Rough figures, taken from calculations and perturbed at random.

[approximate r2SCAN+rVV10 with HSE06 band edges] The conduction offset (film less substrate) for Cmce BaB2Se6(001) on Fd-3m MgAl2O4(110) is about -2.8 eV.
We consider the YNiSb (100) [F-43m]/LaSF (001) [P4/nmm] heterojunction, for which the approximate r2SCAN+rVV10 with HSE06 band edges conduction offset (film less substrate) is about 1.0 eV.
The approximate r2SCAN+rVV10 with HSE06 band edges prediction for the conduction offset (film less substrate) of the AlAs (110) [F-43m]/ZnAl2Te4 (100) [I-4] heterojunction is about -0.99 eV.
Within approximate r2SCAN+rVV10 with HSE06 band edges, the conduction offset (film less substrate) for the CdSe (110) [F-43m]/GeTe (100) [Fm-3m] heterojunction comes to about -0.6 eV.
Result for the Ga2Te5 (121) [I4/m]/AuBr (001) [P4_2/ncm] heterojunction, approximate r2SCAN+rVV10 with HSE06 band edges level, conduction offset (film less substrate): -1.3 eV.
Note that the approximate r2SCAN+rVV10 with HSE06 band edges conduction offset (film less substrate) for the AlNbO4 (110) [C2/m]/Bi2Sn2O7 (110) [Fd-3m] heterojunction is 0.9 eV.
Approximate r2SCAN+rVV10 with HSE06 band edges predicts the conduction offset (film less substrate) for P-3m1 PtS2(0001) on P-3m1 MgCl2(0001) to be -2.78 eV.
Result for the SrBi2O4 (100) [C2/m]/RbSmO2 (10-14) [R-3m] heterojunction (remark: 4f levels left out), approximate r2SCAN+rVV10 with HSE06 band edges level, conduction offset (film less substrate): -1.60 eV.
Here the conduction offset (film less substrate) for the CdCl2 (0001) [R-3m]/NaTmS2 (0001) [R-3m] heterojunction (remark: 4f levels left out) is given by approximate r2SCAN+rVV10 with HSE06 band edges as about -2.48 eV.
When the Ga2O3 (0001) [R-3c]/BaMg2P2 (0001) [P-3m1] heterojunction is treated with approximate r2SCAN+rVV10 with HSE06 band edges, the conduction offset (film less substrate) is -0.8 eV.
Approximate r2SCAN+rVV10 with HSE06 band edges predicts the conduction offset (film less substrate) for the La2Zr2O7 (110) [Fd-3m]/Mg2Si (110) [Fm-3m] heterojunction to be about 1.73 eV.
For the SiO2 (001) [P4_12_12]/Lu2O3 (100) [Ia-3] heterojunction, the approximate r2SCAN+rVV10 with HSE06 band edges conduction offset (film less substrate) is 0.64 eV.
Checked the approximate r2SCAN+rVV10 with HSE06 band edges conduction offset (film less substrate) for the RbH (100) [Fm-3m]/GeO2 (100) [P4_2/mnm] heterojunction and got 4.29 eV.
In the approximate r2SCAN+rVV10 with HSE06 band edges description of the AlGaN2 (100) [Pmc2_1] [wurtzite (11-20)]/FeP2 (010) [Pnnm] heterojunction, the conduction offset (film less substrate) is 2.42 eV.
For the NiTiO3 (0001) [R-3]/AcCl3 (10-10) [P6_3/m] heterojunction, approximate r2SCAN+rVV10 with HSE06 band edges gives the conduction offset (film less substrate) as about -1.9 eV.
What does approximate r2SCAN+rVV10 with HSE06 band edges give for the conduction offset (film less substrate) of the BP (110) [F-43m]/PbS (100) [Fm-3m] heterojunction? about 0.5 eV.
